## K0.5Na0.5TaO3/SrTiO3 on KTaO3(001)
an ML model of a dielectric-dependent hybrid + spin-orbit coupling results
remark: this method failed a lab check
hole barrier from the first layer into the second: -0.39 eV

## interface of BiScO3 with Ca0.5Pb0.5Hf0.75Ti0.25O3 on a (001) KTaO3 substrate
an ML model of a dielectric-dependent hybrid + spin-orbit coupling results
remark: this method failed a lab check
hole barrier from the first layer into the second: -0.27 eV

## Ba0.5Pb0.5Hf0.25Ti0.75O3/Ba0.5Sr0.5TiO3 on Ba0.5Sr0.5TiO3(001)
an ML model of a dielectric-dependent hybrid + spin-orbit coupling results
remark: this method failed a lab check
hole barrier from the first layer into the second: 0.44 eV

## interface of NaSb0.5Nb0.5O3 with Na0.5K0.5TaO3 on a (001) SrTiO3 substrate
an ML model of a dielectric-dependent hybrid + spin-orbit coupling results
remark: this method failed a lab check
hole barrier from the first layer into the second: -0.30 eV

## β-Al1.5Ga0.5O3/β-Ga2O3 on β-AlGaO3(001)
an ML model of a dielectric-dependent hybrid + spin-orbit coupling results
remark: this method failed a lab check
hole barrier from the first layer into the second: -0.29 eV

## interface of SrZrO3 with KTaO3 on a (001) PbHfO3 substrate
an ML model of a dielectric-dependent hybrid + spin-orbit coupling results
remark: this method failed a lab check
hole barrier from the first layer into the second: -0.53 eV

## β-Al0.25In0.25Ga1.5O3/β-Al0.75In0.5Ga0.75O3 on β-Al0.25In0.25Ga1.5O3(001)
an ML model of a dielectric-dependent hybrid + spin-orbit coupling results
remark: this method failed a lab check
hole barrier from the first layer into the second: -0.05 eV

## interface of KNbO3 with PbHfO3 on a (001) PbTiO3 substrate
an ML model of a dielectric-dependent hybrid + spin-orbit coupling results
remark: this method failed a lab check
hole barrier from the first layer into the second: -0.82 eV

## interface of BaSnO3 with Pb0.5Ca0.5ZrO3 on a (001) PbSnO3 substrate
an ML model of a dielectric-dependent hybrid + spin-orbit coupling results
remark: this method failed a lab check
hole barrier from the first layer into the second: -1.59 eV

## β-Al1.25In0.5Ga0.25O3/β-Al0.75In0.25GaO3 on β-In0.25Ga1.75O3(−201)
an ML model of a dielectric-dependent hybrid + spin-orbit coupling results
remark: this method failed a lab check
hole barrier from the first layer into the second: -0.01 eV

## interface of β-AlGa0.75In0.25O3 with β-Ga2O3 on a (−201) β-In0.25Ga1.75O3 substrate
an ML model of a dielectric-dependent hybrid + spin-orbit coupling results
remark: this method failed a lab check
hole barrier from the first layer into the second: -0.08 eV

## interface of β-AlGa0.5In0.5O3 with β-Al1.25In0.25Ga0.5O3 on a (−201) β-Al0.75Ga1.25O3 substrate
an ML model of a dielectric-dependent hybrid + spin-orbit coupling results
remark: this method failed a lab check
hole barrier from the first layer into the second: 0.40 eV